Neural-network predictions (not calculations):

ML-r²SCAN predicts that Ca₆Ni₂Bi [Immm, #71] has an estimated electronic band gap of 0.00 eV.